Surrogate-model predictions for real and hypothetical materials:

[ML-r2SCAN+rVV10] CaAs2O6 in P-31m, (10-12) surface: ionization energy = 7.25 eV
[ML-r2SCAN+rVV10] tetragonal Mg2ZnO3 in I4/mmm, no. 139, (110) slab: ionization energy = 4.96 eV
[ML-r²SCAN] rhombohedral Ra3ZnO4 in R-3m, no. 166, (01-18) slab: ionization energy = 3.01 eV
[ML-r²SCAN] LiLuTi2O6 in R3, (11-23) surface: ionization energy = 6.76 eV
[ML-r2SCAN+rVV10] trigonal magnesium metaborate in P-3m1, no. 164, (0001) slab: ionization energy = 7.21 eV
[ML-r²SCAN] monoclinic CdHg2As3P3 in P2/c, no. 13, (11-1) slab: ionization energy = 4.98 eV
[ML-r2SCAN+rVV10] tetragonal Ag2CdSnSe4 in I-42m, no. 121, (001) slab: ionization energy = 5.38 eV
[ML-r²SCAN] cubic antimonic oxide in Fm-3m, no. 225, (100) slab: ionization energy = 7.58 eV